Machine-learning estimates, not calculations

* Cmcm VB(111) on P4/nmm SrHBr(001): surrogate r²SCAN+rVV10 (remark: this method failed a lab check: work of separation) work of separation 0.4 J m-2
* film of Fe(110) on Al2O3(100) (β-gallia type): surrogate r²SCAN+rVV10 (remark: this method failed a lab check: a work of adhesion's change between two substrates) work of separation 1 J m-2
* P6/mmm LaZn5(0001) on P63/mmc Ta2AlC(0001): surrogate r²SCAN+rVV10 work of separation 4.4 J m-2
* film of Ni(111) on Ti-terminated 211 MAX-type Ti2SC(0001): surrogate r²SCAN+rVV10 (remark: this method has passed no lab check, and failed one on pairs that react) work of separation 5.2 J m-2
* Fm-3m SrO(100) on Fd-3m La2Hf2O7(110): surrogate r²SCAN+rVV10 work of separation 1.1 J m-2
* P63/mmc Ti3Al(0001) on Fm-3m Rh(111): surrogate r²SCAN+rVV10 work of separation 5.9 J m-2
* film of Cr(110) on fluorite-type PbF2(111): surrogate r²SCAN+rVV10 (remark: this method failed a lab check: a work of adhesion's change between two substrates) work of separation 1.3 J m-2
* Mo3Ga(110)/Ir2P(110) junction: surrogate r²SCAN+rVV10 work of separation 4.8 J m-2
* hexagonal NbN(10-10)/SnO2(110) junction: surrogate r²SCAN+rVV10 (remark: this method failed a lab check: work of separation) work of separation 1.3 J m-2
* ScNi2(111)/MoGe2(100) junction: surrogate r²SCAN+rVV10 work of separation 3.5 J m-2
* TiSb2(101)/CdF2(111) junction: surrogate r²SCAN+rVV10 (remark: this method failed a lab check: work of separation) work of separation 1.1 J m-2
* TiGe2(111)/Nb3B4(101) junction: surrogate r²SCAN+rVV10 work of separation 3.1 J m-2
* AgGaSe2(103)/Ba4Ta2O9(0001) junction: surrogate r²SCAN+rVV10 work of separation 0.7 J m-2
* In(101)/BaCu2O2(001) junction: surrogate r²SCAN+rVV10 (remark: this method failed a lab check: work of separation) work of separation 1.1 J m-2
* film of Ca(001) on rock salt-type ZrN(110): surrogate r²SCAN+rVV10 (remark: this method has passed no lab check, and failed one on pairs that react) work of separation 2.4 J m-2
* film of Ag(111) on C49-type HfSi2(101): surrogate r²SCAN+rVV10 (remark: this method has passed no lab check, and failed one on pairs that react) work of separation 2 J m-2